Rough figures, taken from calculations and perturbed at random.

Density functional theory with approximate r2SCAN with HSE06 band edges puts the p-type barrier height for NiTl on top of amorphous ZrO₂ (remark: a learned potential made the glass; doubtful) at about 4.18 eV.
Entry for Fe on a diamond (100) substrate (remark: this method failed its lab check): approximate r2SCAN with HSE06 band edges p-type barrier height = 0.95 eV.
Approximate r2SCAN+rVV10 with HSE06 band edges | orthorhombic Zn₂SnO₄ (010) [spinel (110)] contacted by bcc Cr (100) (remark: this method failed a lab check: a barrier's change between two metals on one substrate) | p-type barrier height | about 3.07 eV
The approximate r2SCAN with HSE06 band edges result for the p-type barrier height of VIr on a SiGe (110) substrate (remark: this method failed its lab check) is about 0.2 eV.
Entry for Pnma HfSi(110) on P63/mmc MoTe2(0001) (remark: this method failed a lab check: a barrier's change between two metals on one substrate): approximate r2SCAN+rVV10 with HSE06 band edges p-type barrier height = about 0.96 eV.
The approximate r2SCAN with HSE06 band edges p-type barrier height for TiSi₂ on a Si (111) substrate, with Ga segregation (remark: this method failed its lab check) is 0.63 eV.
In this work, the p-type barrier height for PtTe₂ on a 6H-SiC (0001̄) substrate (remark: this method failed its lab check) at the approximate r2SCAN with HSE06 band edges level is 1.02 eV.
The approximate r2SCAN+rVV10 with HSE06 band edges functional places the p-type barrier height for orthorhombic KO (111) contacted by monoclinic NbAs₂ (001) (remark: this method failed a lab check: a barrier's change between two metals on one substrate) at 1.81 eV.
The approximate r2SCAN+rVV10 with HSE06 band edges value of the p-type barrier height for cubic Ge (111) contacted by orthorhombic ZrPtGe (001) (remark: this method failed a lab check: a barrier's change between two metals on one substrate) is 0.13 eV.
Density functional theory with approximate r2SCAN with HSE06 band edges puts the p-type barrier height for BaNb on top of amorphous HfO₂ (remark: a learned potential made the glass; doubtful) at 4.48 eV.
With approximate r2SCAN+rVV10 with HSE06 band edges, the p-type barrier height for hexagonal CaAgP (101̄0) contacted by hexagonal PtSn (101̄0) (remark: this method failed a lab check: a barrier's change between two metals on one substrate) is 0.50 eV.
Property: p-type barrier height; system: trigonal Si₃N₄ (101̄0) contacted by cubic TmMg (100) (remark: this method failed a lab check: a barrier's change between two metals on one substrate; 4f levels left out); approximate r2SCAN+rVV10 with HSE06 band edges value: about 3.0 eV.
Approximate r2SCAN+rVV10 with HSE06 band edges puts the p-type barrier height for orthorhombic BaSiO₃ (001) contacted by TaN (101̄0) [P6̄m2] (remark: this method failed a lab check: a barrier's change between two metals on one substrate) at 4.11 eV.
Evaluating the p-type barrier height for orthorhombic AlGaN₂ (100) [wurtzite (11-20)] contacted by orthorhombic Pd₃S (001) (remark: this method failed a lab check: a barrier's change between two metals on one substrate) with approximate r2SCAN+rVV10 with HSE06 band edges gives about 1.63 eV.
The value we adopt for the approximate r2SCAN with HSE06 band edges p-type barrier height of TiSi₂ on a Si (100) substrate, with Zn segregation (remark: this method failed its lab check) is about 0.5 eV.
The approximate r2SCAN with HSE06 band edges value of the p-type barrier height for Au3Ga on amorphous ZrO2 (remark: a learned potential made the glass; doubtful) is 3.22 eV.
At the approximate r2SCAN with HSE06 band edges level, the p-type barrier height for crystalline TaC on top of amorphous ZrO₂, interfacial oxygen 4.5 nm⁻² (remark: a learned potential made the glass; doubtful) is about 2.38 eV.
